Approximate values: calculated results with some random noise added.

The valence offset (film less substrate) that approximate r2SCAN+rVV10 with HSE06 band edges assigns to MgO(100) on Sr$_{3}$SiO$_{5}$(101) is -0.62 eV.
With exchange and correlation described by approximate r2SCAN+rVV10 with HSE06 band edges, the valence offset (film less substrate) for As$_{2}$Te$_{3}$(100) on CaF$_{2}$(111) is about 5.0 eV.
The value we adopt for the approximate r2SCAN+rVV10 with HSE06 band edges valence offset (film less substrate) of In$_{4}$Sn$_{3}$O$_{12}$(001) on rhombohedral InSe(0001) is -2.55 eV.
Next is LaRhO$_{3}$(110) on SrCu$_{2}$O$_{2}$(100), where approximate r2SCAN+rVV10 with HSE06 band edges puts the valence offset (film less substrate) at about -0.07 eV.
In this work, the valence offset (film less substrate) for cubic ZnS(110) on AlInN$_{2}$(100) [wurtzite (11-20)] at the approximate r2SCAN+rVV10 with HSE06 band edges level is 0.44 eV.
